Q: What does ML-r2SCAN meta-GGA give for amorphous SiO2/HfO2 with an oxide layer of 50% Ba and 50% P (remark: a learned potential made the glass; this method failed a lab check; the HfO2 is largely crystalline)?
A: The threshold shift is -0.85 V.

Task: estimate the ML-r2SCAN meta-GGA result for the a-SiO₂/a-HfO₂ interface with Lu–Ra oxide interlayer (cation ratio 50:50) (remark: a learned potential made the glass; this method failed a lab check; the HfO2 is largely crystalline).
Answer: threshold shift -0.69 V

Task: estimate the ML-r2SCAN meta-GGA result for amorphous SiO₂/HfO₂ with a dipole layer of In oxide (3.6×10¹⁴ cations/cm²) (remark: a learned potential made the glass; this method failed a lab check; the HfO2 is largely crystalline).
Answer: threshold shift -0.17 V

Task: estimate the ML-r2SCAN meta-GGA result for a-SiO₂/(Ag,Y)Ox/a-HfO₂ (interlayer with Ag:Y = 50:50 and 3.6×10¹⁴ cations cm⁻²) (remark: a learned potential made the glass; this method failed a lab check; the HfO2 is largely crystalline).
Answer: threshold shift -0.86 V

Q: What does ML-r2SCAN meta-GGA give for amorphous SiO2/HfO2 with an oxide layer of 75% W and 25% Pr (remark: a learned potential made the glass; this method failed a lab check; the HfO2 is largely crystalline)?
A: The threshold shift is -0.31 V.

Q: What does ML-r2SCAN meta-GGA give for the a-SiO₂/a-HfO₂ interface with Pm–Ho oxide interlayer (cation ratio 75:25) (remark: a learned potential made the glass; this method failed a lab check; the HfO2 is largely crystalline)?
A: The threshold shift is -0.50 V.

Task: estimate the ML-r2SCAN meta-GGA result for an amorphous SiO₂/HfO₂ gate stack with BiO_x dipole layer (remark: a learned potential made the glass; this method failed a lab check; the HfO2 is largely crystalline).
Answer: threshold shift -0.72 V

Task: estimate the ML-r2SCAN meta-GGA result for the a-SiO₂/a-HfO₂ interface with Ra–Pm oxide interlayer (cation ratio 50:50) (remark: a learned potential made the glass; this method failed a lab check; the HfO2 is largely crystalline).
Answer: threshold shift -0.86 V

Task: estimate the ML-r2SCAN meta-GGA result for the a-SiO₂/a-HfO₂ interface with Sr–Ho oxide interlayer (cation ratio 75:25) (remark: a learned potential made the glass; this method failed a lab check; the HfO2 is largely crystalline).
Answer: threshold shift -0.99 V

Task: estimate the ML-r2SCAN meta-GGA result for amorphous SiO₂/HfO₂ with a dipole layer of Ge oxide (3.6×10¹⁴ cations/cm²) (remark: a learned potential made the glass; this method failed a lab check; the HfO2 is largely crystalline).
Answer: threshold shift -0.06 V

Task: estimate the ML-r2SCAN meta-GGA result for the a-SiO₂/a-HfO₂ interface with P–W oxide interlayer (cation ratio 75:25) (remark: a learned potential made the glass; this method failed a lab check; the HfO2 is largely crystalline).
Answer: threshold shift -0.46 V

Task: estimate the ML-r2SCAN meta-GGA result for the a-SiO₂/a-HfO₂ interface with Gd–Be oxide interlayer (cation ratio 75:25) (remark: a learned potential made the glass; this method failed a lab check; the HfO2 is largely crystalline).
Answer: threshold shift -0.35 V

Task: estimate the ML-r2SCAN meta-GGA result for the a-SiO₂/a-HfO₂ interface with Ho–Bi oxide interlayer (cation ratio 75:25) (remark: a learned potential made the glass; this method failed a lab check; the HfO2 is largely crystalline).
Answer: threshold shift -0.49 V

Q: What does ML-r2SCAN meta-GGA give for an amorphous SiO₂/HfO₂ gate stack with SnO_x dipole layer (remark: a learned potential made the glass; this method failed a lab check; the HfO2 is largely crystalline)?
A: The threshold shift is -0.02 V.

Task: estimate the ML-r2SCAN meta-GGA result for amorphous SiO2/HfO2 with an oxide layer of Y, at 10.9×10¹⁴ cations/cm² (remark: a learned potential made the glass; this method failed a lab check; the HfO2 is largely crystalline).
Answer: threshold shift -0.39 V

Task: estimate the ML-r2SCAN meta-GGA result for the a-SiO₂/a-HfO₂ interface with Lu–Dy oxide interlayer (cation ratio 50:50) (remark: a learned potential made the glass; this method failed a lab check; the HfO2 is largely crystalline).
Answer: threshold shift -0.31 V

Task: estimate the ML-r2SCAN meta-GGA result for the a-SiO₂/a-HfO₂ interface with Ba–Ga oxide interlayer (cation ratio 50:50) (remark: a learned potential made the glass; this method failed a lab check; the HfO2 is largely crystalline).
Answer: threshold shift -0.75 V

Q: What does ML-r2SCAN meta-GGA give for the a-SiO₂/a-HfO₂ interface with Li–Po oxide interlayer (cation ratio 75:25) (remark: a learned potential made the glass; this method failed a lab check; the HfO2 is largely crystalline)?
A: The threshold shift is -1.08 V.

Q: What does ML-r2SCAN meta-GGA give for the a-SiO₂/a-HfO₂ interface with Ce–Gd oxide interlayer (cation ratio 75:25) (remark: a learned potential made the glass; this method failed a lab check; the HfO2 is largely crystalline)?
A: The threshold shift is -0.48 V.

Task: estimate the ML-r2SCAN meta-GGA result for the a-SiO₂/a-HfO₂ interface with Be–Eu oxide interlayer (cation ratio 75:25) (remark: a learned potential made the glass; this method failed a lab check; the HfO2 is largely crystalline).
Answer: threshold shift -0.06 V

Task: estimate the ML-r2SCAN meta-GGA result for the a-SiO₂/a-HfO₂ interface with W–Eu oxide interlayer (cation ratio 75:25) (remark: a learned potential made the glass; this method failed a lab check; the HfO2 is largely crystalline).
Answer: threshold shift -0.25 V

Q: What does ML-r2SCAN meta-GGA give for amorphous SiO2/HfO2 with an oxide layer of 75% P and 25% Ag (remark: a learned potential made the glass; this method failed a lab check; the HfO2 is largely crystalline)?
A: The threshold shift is -0.79 V.

Q: What does ML-r2SCAN meta-GGA give for an amorphous SiO₂/HfO₂ gate stack with RbO_x dipole layer (remark: a learned potential made the glass; this method failed a lab check; the HfO2 is largely crystalline)?
A: The threshold shift is -2.19 V.

Q: What does ML-r2SCAN meta-GGA give for amorphous SiO2/HfO2 with an oxide layer of 50% Al and 50% Ba (remark: a learned potential made the glass; this method failed a lab check; the HfO2 is largely crystalline)?
A: The threshold shift is -0.74 V.